{"compound": "1L WSi2N4 contacted by W(111)", "method": "ML-r²SCAN+rVV10", "unrelaxed work of separation [J/m²]": 0.48}
{"compound": "monolayer SnS2 on HfSiS", "method": "ML-r²SCAN+rVV10", "unrelaxed work of separation [J/m²]": 0.24}
{"compound": "1L GeSe contacted by Ta(100)", "method": "ML-r²SCAN+rVV10", "unrelaxed work of separation [J/m²]": 5.35}
{"compound": "monolayer GeS on Pt3Sn(111)", "method": "ML-r²SCAN+rVV10", "unrelaxed work of separation [J/m²]": 1.75}
{"compound": "1L phosphorene contacted by ZrSiSe", "method": "ML-r²SCAN+rVV10", "unrelaxed work of separation [J/m²]": 0.30}
{"compound": "1L phosphorene contacted by HfN(100)", "method": "ML-r²SCAN+rVV10", "unrelaxed work of separation [J/m²]": 1.82}
{"compound": "1L ZrS2 contacted by Sb(01-12)", "method": "ML-r²SCAN+rVV10", "unrelaxed work of separation [J/m²]": 0.37}
{"compound": "monolayer GaTe on Sb(0001)", "method": "ML-r²SCAN+rVV10", "unrelaxed work of separation [J/m²]": 0.21}
{"compound": "monolayer PbI2 on In(101)", "method": "ML-r²SCAN+rVV10", "unrelaxed work of separation [J/m²]": 0.26}
{"compound": "monolayer SnO on Fe(100)", "method": "ML-r²SCAN+rVV10", "unrelaxed work of separation [J/m²]": 1.75}
{"compound": "monolayer PtS2 on Fe(110)", "method": "ML-r²SCAN+rVV10", "unrelaxed work of separation [J/m²]": 2.03}
{"compound": "1L antimonene contacted by NbN(100)", "method": "ML-r²SCAN+rVV10", "unrelaxed work of separation [J/m²]": 1.39}
{"compound": "1L PtS2 contacted by VTe2", "method": "ML-r²SCAN+rVV10", "unrelaxed work of separation [J/m²]": 0.29}
{"compound": "1L h-BN contacted by Ir(110)", "method": "ML-r²SCAN+rVV10", "unrelaxed work of separation [J/m²]": 1.02}
{"compound": "1L SnSe2 contacted by Ag(110)", "method": "ML-r²SCAN+rVV10", "unrelaxed work of separation [J/m²]": 1.09}
{"compound": "monolayer SnS on IrO2(110)", "method": "ML-r²SCAN+rVV10", "unrelaxed work of separation [J/m²]": 2.58}
{"compound": "1L MoTe2 contacted by Ag(100)", "method": "ML-r²SCAN+rVV10", "unrelaxed work of separation [J/m²]": 0.79}
{"compound": "1L arsenene contacted by Os(10-10)", "method": "ML-r²SCAN+rVV10", "unrelaxed work of separation [J/m²]": 3.22}
{"compound": "monolayer SnSe2 on Ir(111)", "method": "ML-r²SCAN+rVV10", "unrelaxed work of separation [J/m²]": 2.80}
{"compound": "monolayer PtSe2 on Co(10-10)", "method": "ML-r²SCAN+rVV10", "unrelaxed work of separation [J/m²]": 1.63}
{"compound": "1L MoSSe (S side down) contacted by Hf(10-10)", "method": "ML-r²SCAN+rVV10", "unrelaxed work of separation [J/m²]": 4.08}
{"compound": "monolayer MoTe2 on TaSe2", "method": "ML-r²SCAN+rVV10", "unrelaxed work of separation [J/m²]": 0.34}
{"compound": "1L MoTe2 contacted by Al(100)", "method": "ML-r²SCAN+rVV10", "unrelaxed work of separation [J/m²]": 0.41}
{"compound": "1L HfS2 contacted by PtTe", "method": "ML-r²SCAN+rVV10", "unrelaxed work of separation [J/m²]": 0.28}
{"compound": "1L Bi2Se3 contacted by Hf(10-10)", "method": "ML-r²SCAN+rVV10", "unrelaxed work of separation [J/m²]": 5.54}
{"compound": "1L GeS contacted by Ca2N", "method": "ML-r²SCAN+rVV10", "unrelaxed work of separation [J/m²]": 2.28}
{"compound": "monolayer PtSe2 on Zn(0001)", "method": "ML-r²SCAN+rVV10", "unrelaxed work of separation [J/m²]": 0.57}
{"compound": "1L GaS contacted by RuAl(110)", "method": "ML-r²SCAN+rVV10", "unrelaxed work of separation [J/m²]": 1.20}
{"compound": "1L MoSe2 contacted by ZrC(100)", "method": "ML-r²SCAN+rVV10", "unrelaxed work of separation [J/m²]": 0.56}
{"compound": "1L HfS2 contacted by Au(111)", "method": "ML-r²SCAN+rVV10", "unrelaxed work of separation [J/m²]": 0.53}
{"compound": "1L SnO contacted by TiSe2", "method": "ML-r²SCAN+rVV10", "unrelaxed work of separation [J/m²]": 0.24}
{"compound": "1L GeS contacted by Ag(100)", "method": "ML-r²SCAN+rVV10", "unrelaxed work of separation [J/m²]": 0.82}